Approximate values from a learned model for possibly hypothetical materials (not calculations)

Q: What does ML-r2SCAN give for YGa6Ge3Pd2 (P-43m)?
A: The bulk modulus is 86 GPa.